Estimated by a model fitted to DFT

Compound  Theory  Remark  Work of separation W_sep [J m-2]
tetragonal HfH2(112)/monoclinic HfZrO4(001) [ferroelectric hafnia (100)]  estimated r2SCAN+rVV10  this method failed a lab check: work of separation  1.65
trigonal Sc2C(10-10)/trigonal Co2AlSi2(0001)  estimated r2SCAN+rVV10  -  2.98